Machine-learning estimates, not calculations

Crystal & Space group & Case & Functional & Remark & Result \\
\hline
wurtzite ZnO & P6$_{3}$mc & $\mathrm{C_{O}}$–$\mathrm{Li_{i}}$ complex & estimated hybrid DFT (HSE06) & shallow levels aren't counted & transition level ε(3+/+) measured from the VBM 0.4 eV \\
zinc-blende ZnSe & - & $\mathrm{Ga_{Zn}}$–$\mathrm{V_{Zn}}$ complex & ML-estimated hybrid DFT (HSE06) & shallow levels aren't counted & acceptor ionization energy (0/-) 0.38 eV \\
zinc-blende InP & F-43m & C on In's site next to interstitial Li & ML-predicted hybrid DFT (HSE06) & shallow levels aren't counted & transition level ε(2+/0) measured from the VBM 0.84 eV \\
zinc-blende GaP & - & $\mathrm{F_{P}}$–$\mathrm{H_{i}}$ complex & ML-estimated hybrid DFT (HSE06) & shallow levels aren't counted & transition level ε(3+/+) measured from the VBM 0.06 eV \\
diamond-cubic Ge & Fd$\bar{3}$m & $\mathrm{Ga_{Ge}}$–$\mathrm{I_{Ge}}$ complex & ML-estimated hybrid DFT (HSE06) & shallow levels aren't counted & transition level ε(+/0) measured from the VBM 0.61 eV \\
cubic Sc2O3 & Ia-3 & Ag on Sc's site next to Mg on Sc's site & estimated hybrid DFT (HSE06) & shallow levels aren't counted & transition level ε(+/0) measured from the VBM 0.56 eV \\
cubic CaF$_{2}$ & - & $\mathrm{O_{F}}$–$\mathrm{Re_{Ca}}$ complex & ML-estimated hybrid DFT (HSE06) & shallow levels aren't counted & transition level ε(3+/2+) measured from the VBM 1.51 eV \\
zinc-blende GaAs & F-43m & C on As's site next to Re on Ga's site & surrogate hybrid DFT (HSE06) & shallow levels aren't counted & acceptor ionization energy (0/-) 1 eV \\
wurtzite GaN & - & $\mathrm{V_{Ga}}$–$\mathrm{Cu_{i}}$ complex & ML-estimated hybrid DFT (HSE06) & shallow levels aren't counted & transition level ε(-/2-) measured from the VBM 2.17 eV \\
periclase (MgO) & - & $\mathrm{Cr_{i}}$–$\mathrm{K_{i}}$ complex & estimated hybrid DFT (HSE06) & shallow levels aren't counted & transition level ε(3+/2+) measured from the VBM 2.76 eV \\
4H-SiC & P6$_{3}$mc & $\mathrm{B_{C}}$–$\mathrm{F_{C}}$ complex & ML-estimated hybrid DFT (HSE06) & shallow levels aren't counted & transition level ε(2+/0) measured from the VBM 1.41 eV \\
molybdenite (MoS$_{2}$) & P6$_{3}$/mmc & $\mathrm{Sb_{Mo}}$–$\mathrm{V_{Mo}}$ complex & surrogate hybrid DFT (HSE06) & shallow levels aren't counted & acceptor ionization energy (0/-) 0.15 eV \\
monoclinic HfO$_{2}$ & P2$_{1}$/c & $\mathrm{Ca_{Hf}}$–$\mathrm{Li_{Hf}}$ complex & ML-predicted hybrid DFT (HSE06) & shallow levels aren't counted & acceptor ionization energy (0/-) 1.04 eV \\
monoclinic ZrO2 & P21/c & Ag on Zr's site next to a vacancy of Zr & estimated hybrid DFT (HSE06) & shallow levels aren't counted & transition level ε(2-/3-) measured from the VBM 2.02 eV \\
diamond cubic Si & - & $\mathrm{Ag_{Si}}$–$\mathrm{Zn_{Si}}$ complex & ML-predicted hybrid DFT (HSE06) & shallow levels aren't counted & transition level ε(+/0) measured from the VBM 0.09 eV \\
zinc-blende SiGe & F-43m & P on Ge's site next to interstitial Fe, an ordered alloy & surrogate hybrid DFT (HSE06) & shallow levels aren't counted & transition level ε(+/0) measured from the VBM 1.1 eV \\